Machine-learning estimates, not calculations

Task: estimate the ML-estimated DFT-HSE06 result for Sn on Zn's site next to Ti on In's site in InGaZnO4 (P2/m) (an ordered alloy) (remark: shallow levels aren't counted).
Answer: E(2+/3+) - E_VBM 2.77 eV

Task: estimate the surrogate DFT-HSE06 result for the Hf(Cu)–Va(O) pair in cuprite red copper oxide.
Answer: association energy (Hf(Cu)⁰ + Va(O)⁰ → (Hf(Cu)–Va(O))⁰, positive means attraction) 0.32 eV

Task: estimate the ML-DFT-HSE06 result for the I(Si)–Beᵢ pair in 3C-carborundum (F4̄3m) (remark: shallow levels aren't counted).
Answer: E(1+/2+) - E_VBM 1.56 eV

Task: estimate the estimated DFT-HSE06 result for the C(O)–Coᵢ pair in α-aluminum(III) oxide (remark: shallow levels aren't counted).
Answer: E(6+/8+) - E_VBM 0.63 eV

Q: What does surrogate DFT-HSE06 give for the F(N)–Te(N) pair in wurtzite gallium mononitride (P6₃mc)?
A: The association energy (Fermi energy at the conduction band edge, positive means attraction) is 1 eV.

Task: estimate the estimated DFT-HSE06 result for the K(B)–Ti(B) pair in hexagonal boron nitride (remark: shallow levels aren't counted).
Answer: E_CBM - E(1+/3+) 5.49 eV

Q: What does estimated DFT-r2SCAN give for interstitial vanadium diffusion in zinc-blende ZnTe (1+ charge state)?
A: The migration barrier is 0.6 eV.

Q: What does ML-predicted DFT-HSE06 give for interstitial Ti diffusion in tetragonal zirconium(IV) oxide (4+ charge state)?
A: The migration barrier is 2.15 eV.

Task: estimate the surrogate DFT-HSE06 result for interstitial F diffusion in zinc-blende ZnS (1+ charge state).
Answer: migration barrier 1.75 eV

Task: estimate the estimated DFT-HSE06 result for Ca on Hf's site next to Ti on Hf's site in HfO2 (Pca21).
Answer: association energy (Ca(Hf)⁰ + Ti(Hf)¹⁺ → (Ca(Hf)–Ti(Hf))¹⁺, positive means attraction) 0.57 eV

Q: What does estimated DFT-HSE06 give for the Ba(Ga)–Fe(Ga) pair in β-gallium sesquioxide?
A: The association energy (Ba(Ga)¹⁺ + Fe(Ga)⁰ → (Ba(Ga)–Fe(Ga))¹⁺, positive means attraction) is 0.43 eV.

Q: What does ML-estimated DFT-HSE06 give for the Li(In)–Sr(In) pair in zinc-blende indium monophosphide?
A: The association energy (Fermi energy at mid-gap, positive means attraction) is -0.22 eV.

Task: estimate the surrogate DFT-HSE06 result for interstitial P diffusion in bulk 2H-tungsten(IV) sulfide (1+ charge state).
Answer: migration barrier 1.02 eV

Q: What does ML-predicted DFT-HSE06 give for the Sr(Hf)–Coᵢ pair in monoclinic ordered Hf₀.₅Zr₀.₅O₂ (Pc) (ordered arrangement of the alloy atoms) (remark: shallow levels aren't counted)?
A: The E(1-/0) - E_VBM is 3.08 eV.

Q: What does ML-DFT-HSE06 give for the Be(Zn)–Hᵢ pair in wurtzite zinc monoxide?
A: The association energy (Fermi energy at mid-gap, positive means attraction) is 0.42 eV.

Q: What does ML-predicted DFT-HSE06 give for the C(O)–Cᵢ pair in hexagonal lanthanum sesquioxide?
A: The association energy (C(O)⁴⁺ + Cᵢ⁴⁺ → (C(O)–Cᵢ)⁸⁺, positive means attraction) is -1.66 eV.